Approximate values from a learned model for possibly hypothetical materials (not first-principles results):

1. tetragonal NbPd₃ (101) contact on trigonal Ge₂Sb₂Te₅ (0001): ML-r2SCAN+rVV10 with HSE06 band edges (remark: this method failed a lab check) n-type barrier height 0.05 eV